ML estimates for real and hypothetical materials (not first-principles results).

Task: estimate the ML-HSE06 + spin-orbit coupling result for the junction between GaAs and In0.1875Al0.8125As0.5625P0.4375 grown on GaAs(001) (remark: this method failed a lab check).
Answer: conduction band offset ΔEc (positive if lower in GaAs) 0.1 eV

Q: What does ML-HSE06 + spin-orbit coupling give for In0.3125Ga0.6875As0.75Sb0.25/In0.3125Al0.6875As0.9375P0.0625 on InP(001) (remark: this method failed a lab check)?
A: The conduction band offset ΔEc (positive if lower in In0.3125Ga0.6875As0.75Sb0.25) is 0.7 eV.

Task: estimate the ML-HSE06 + spin-orbit coupling result for In0.3125Ga0.6875P/Al0.75Ga0.25As0.75P0.25 on InP(001) (remark: this method failed a lab check).
Answer: conduction band offset ΔEc (positive if lower in In0.3125Ga0.6875P) 0.0 eV

Q: What does ML-HSE06 + spin-orbit coupling give for the junction between Hg0.1875Cd0.125Mg0.6875S and InAs0.75Sb0.25 grown on In0.5625Ga0.4375As(001) (remark: this method failed a lab check)?
A: The conduction band offset ΔEc (positive if lower in Hg0.1875Cd0.125Mg0.6875S) is -0.6 eV.

Task: estimate the ML-HSE06 + spin-orbit coupling result for the junction between Al0.875Ga0.125Sb and In0.4375Al0.5625As0.1875P0.8125 grown on GaAs(001) (remark: this method failed a lab check).
Answer: conduction band offset ΔEc (positive if lower in Al0.875Ga0.125Sb) 0.2 eV

Q: What does ML-HSE06 + spin-orbit coupling give for the junction between AlAs0.875Sb0.125 and Al0.5625Ga0.4375As grown on Si0.125Ge0.875(001) (remark: this method failed a lab check)?
A: The conduction band offset ΔEc (positive if lower in AlAs0.875Sb0.125) is 0.3 eV.

Q: What does ML-HSE06 + spin-orbit coupling give for In0.3125Ga0.6875P/In0.0625Ga0.9375As on Al0.25Ga0.75P(001) (remark: this method failed a lab check)?
A: The conduction band offset ΔEc (positive if lower in In0.3125Ga0.6875P) is -0.1 eV.

Q: What does ML-HSE06 + spin-orbit coupling give for Al0.9375Ga0.0625As0.5P0.5/Al0.5Ga0.5As0.125P0.875 on ZnSe(001) (remark: this method failed a lab check)?
A: The conduction band offset ΔEc (positive if lower in Al0.9375Ga0.0625As0.5P0.5) is 0.0 eV.

Q: What does ML-HSE06 + spin-orbit coupling give for the junction between Hg0.5625Zn0.4375Se and In0.75Al0.25As0.4375P0.5625 grown on GaSb(110) (remark: this method failed a lab check)?
A: The conduction band offset ΔEc (positive if lower in Hg0.5625Zn0.4375Se) is 0.6 eV.

Q: What does ML-HSE06 + spin-orbit coupling give for In0.8125Ga0.1875As/In0.3125Al0.6875As on GaSb(001) (remark: this method failed a lab check)?
A: The conduction band offset ΔEc (positive if lower in In0.8125Ga0.1875As) is 0.9 eV.

Task: estimate the ML-HSE06 + spin-orbit coupling result for CdS/In0.125Al0.625Ga0.25Sb on InAs0.3125P0.6875(001) (remark: this method failed a lab check).
Answer: conduction band offset ΔEc (positive if lower in CdS) 1.0 eV

Q: What does ML-HSE06 + spin-orbit coupling give for the junction between InAs and ZnS0.5Se0.5 grown on GaAs(001) (remark: this method failed a lab check)?
A: The conduction band offset ΔEc (positive if lower in InAs) is 0.9 eV.

Task: estimate the ML-HSE06 + spin-orbit coupling result for the junction between Al0.0625Ga0.9375N and In0.0625Ga0.9375N grown on GaN(0001) (remark: this method failed a lab check).
Answer: conduction band offset ΔEc (positive if lower in Al0.0625Ga0.9375N) -0.2 eV

Q: What does ML-HSE06 + spin-orbit coupling give for the junction between Cd0.25Zn0.75O and Mg0.125Zn0.875O grown on ZnO(10−10) (remark: this method failed a lab check)?
A: The conduction band offset ΔEc (positive if lower in Cd0.25Zn0.75O) is 0.7 eV.

Q: What does ML-HSE06 + spin-orbit coupling give for the junction between Al0.375Ga0.625As and GaP grown on InSb(001) (remark: this method failed a lab check)?
A: The conduction band offset ΔEc (positive if lower in Al0.375Ga0.625As) is -0.2 eV.

Q: What does ML-HSE06 + spin-orbit coupling give for the junction between In0.4375Al0.5625As and In0.25Al0.25Ga0.5Sb grown on In0.75Al0.25As(001) (remark: this method failed a lab check)?
A: The conduction band offset ΔEc (positive if lower in In0.4375Al0.5625As) is 0.4 eV.

Task: estimate the ML-HSE06 + spin-orbit coupling result for the junction between In0.9375Al0.0625P and AlSb grown on GaAs(001) (remark: this method failed a lab check).
Answer: conduction band offset ΔEc (positive if lower in In0.9375Al0.0625P) 0.1 eV

Task: estimate the ML-HSE06 + spin-orbit coupling result for the junction between InAs0.25P0.75 and In0.1875Al0.8125As0.6875Sb0.3125 grown on In0.8125Al0.1875As(001) (remark: this method failed a lab check).
Answer: conduction band offset ΔEc (positive if lower in InAs0.25P0.75) 0.8 eV

Task: estimate the ML-HSE06 + spin-orbit coupling result for the junction between Al0.125Ga0.875As and Si0.125Ge0.875 grown on Ge(110) (remark: this method failed a lab check).
Answer: conduction band offset ΔEc (positive if lower in Al0.125Ga0.875As) -0.1 eV

Task: estimate the ML-HSE06 + spin-orbit coupling result for the junction between Al0.875Ga0.125P and AlAs0.9375P0.0625 grown on In0.5Al0.5As(001) (remark: this method failed a lab check).
Answer: conduction band offset ΔEc (positive if lower in Al0.875Ga0.125P) 0.3 eV

Task: estimate the ML-HSE06 + spin-orbit coupling result for Mg0.125Cd0.25Zn0.625O/Cd0.0625Zn0.9375O on ZnO(10−10) (remark: this method failed a lab check).
Answer: conduction band offset ΔEc (positive if lower in Mg0.125Cd0.25Zn0.625O) 0.2 eV

Task: estimate the ML-HSE06 + spin-orbit coupling result for In0.625Ga0.375P/GaSb on GaAs(110) (remark: this method failed a lab check).
Answer: conduction band offset ΔEc (positive if lower in In0.625Ga0.375P) -0.1 eV

Q: What does ML-HSE06 + spin-orbit coupling give for the junction between In0.5Al0.5As and In0.125Al0.0625Ga0.8125As0.1875P0.8125 grown on In0.375Al0.625As(001) (remark: this method failed a lab check)?
A: The conduction band offset ΔEc (positive if lower in In0.5Al0.5As) is 0.0 eV.

Q: What does ML-HSE06 + spin-orbit coupling give for the junction between In0.875Al0.125As0.0625P0.9375 and In0.0625Al0.9375Sb grown on InP(001) (remark: this method failed a lab check)?
A: The conduction band offset ΔEc (positive if lower in In0.875Al0.125As0.0625P0.9375) is 0.4 eV.